Q: What does ML-r²SCAN on a learned potential's paths give for Ta(i) migration in NbTa5Ti6N14 [#1] (path: the easiest)?
A: The migration energy is 1.40 eV.